Calculated results with some random noise added

Within approximate HSE06, a vacant O site and substitutional W on the Hf site side by side in monoclinic HfO2 is found to have a binding energy of the complex formed via W_Hf(-1) + v_O(-1) → W_Hf–v_O(-2) of 1.83 eV. The F_i-H_i complex in wurtzite GaN was studied in approximate HSE06 (remark: F_i–H_i(+2) can rearrange into a lower defect; F_i–H_i can rearrange into a lower defect), where its +2/+1 level, VBM-referenced equals -0.11 eV. Within approximate HSE06, Sc on the Al site paired with the N vacancy in wurtzite AlN in P63mc is found to have a complex binding energy with E_F at the valence band's top of 0.19 eV. Within approximate HSE06, C on Si's site next to a vacancy of Si in diamond cubic Si is found to have a thermodynamic +1/0 level above the valence band of 0.32 eV.